| crystal | space group | method | ΔH_f [eV per atom] |
|---|---|---|---|
| Y2RuSe5 | P212121 | ML-r2SCAN | -1.45 |
| C₆H₁₁Cl₅OZr | No. 2 | ML-r²SCAN+rVV10 | -0.68 |